Estimates, from a fitted model

For each compound: ML-estimated stiffness coefficient C12 [GPa]; ML-estimated Debye temperature [kelvin]; ML-estimated mean atomic volume [Å³]
SrAgF3: 47, 270, 16.02
CsCuF3: 22, 230, 16.98
NbVW: 180, 320, 15.99
MgN (P-6m2): 68, 720, 11.29
Ta4.9Fe8.1: 140, 390, 13.37
Cr0.09Ni0.91: 130, 460, 10.99
Sm3Fe5O12: 110, 500, 12.23
Ti0.95Zr0.05B1.97: 54, 1200, 8.71